Estimates for ideal, clean interfaces

| Crystal | Functional | Remark | Result |
|---|---|---|---|
| tetragonal VNi3(101) on hexagonal beryllium oxide (11-20) | estimated r2SCAN+rVV10 | this method failed a lab check: work of separation | work per unit area to separate the interface into two free surfaces 1.81 J/m2 |
| P-6m2 NbN(10-10) on Fd-3m Ge(110) | estimated r2SCAN+rVV10 | this method failed a lab check: work of separation | work per unit area to separate the interface into two free surfaces 1.31 J/m2 |
| tetragonal dimolybdenum nitride (001) on cubic gallium arsenide (110) | estimated r2SCAN+rVV10 | this method failed a lab check: work of separation | work per unit area to separate the interface into two free surfaces 1.79 J/m2 |
| I41/amd Sn(100) on I-42d CuPN2(110) | estimated r2SCAN+rVV10 | this method failed a lab check: work of separation | work per unit area to separate the interface into two free surfaces 1.18 J/m2 |
| hexagonal dihafnium sulfide (10-12) on FeB-type titanium monoboride (001) | estimated r2SCAN+rVV10 | - | work per unit area to separate the interface into two free surfaces 3.67 J/m2 |
| lead(111)/α-silicon nitride-structured silicon nitride (10−10) | estimated r2SCAN+rVV10 | this method failed its lab check | reversible work per unit area to separate the interface into two free surfaces 1.24 J/m2 |
| Fm-3m TaN(100) on Fm-3m NaCl(100) | estimated r2SCAN+rVV10 | this method failed a lab check: work of separation | work per unit area to separate the interface into two free surfaces 0.35 J/m2 |
| P-3m1 BaMg2Sb2(10-11) on C2/m As2Te3(001) | estimated r2SCAN+rVV10 | - | work per unit area to separate the interface into two free surfaces 0.46 J/m2 |
| Pnma Pd3B(001) on P63mc GaN(11-20) | estimated r2SCAN+rVV10 | this method failed a lab check: work of separation | work per unit area to separate the interface into two free surfaces 2.06 J/m2 |
| AlB2-type ThNi2(0001) on cubic lead sulfide (100) | estimated r2SCAN+rVV10 | this method failed a lab check: work of separation | work per unit area to separate the interface into two free surfaces 2.1 J/m2 |
| titanium aluminide (101)/beryllium aluminate (100) | estimated r2SCAN+rVV10 | this method failed a lab check: a work of adhesion's change between two substrates | reversible work per unit area to separate the interface into two free surfaces 1.86 J/m2 |
| tetragonal molybdenum dioxide (100) on rhombohedral iridium trifluoride (0001) | estimated r2SCAN+rVV10 | this method failed a lab check: work of separation | work per unit area to separate the interface into two free surfaces 1.43 J/m2 |
| L12 trinickel silicide (110) on tetragonal titanium aluminide (110) | estimated r2SCAN+rVV10 | - | work per unit area to separate the interface into two free surfaces 4.41 J/m2 |
| rhombohedral diyttrium carbide (0001) on orthorhombic iron diphosphide (010) | estimated r2SCAN+rVV10 | this method failed a lab check: work of separation | work per unit area to separate the interface into two free surfaces 2.88 J/m2 |
| tetragonal tin(110) on pyrite-type palladium diantimonide (111) | estimated r2SCAN+rVV10 | - | work per unit area to separate the interface into two free surfaces 2.02 J/m2 |
| Pmna PdP2O6(210) on Fm-3m SrCl2(111) | estimated r2SCAN+rVV10 | - | work per unit area to separate the interface into two free surfaces 1.04 J/m2 |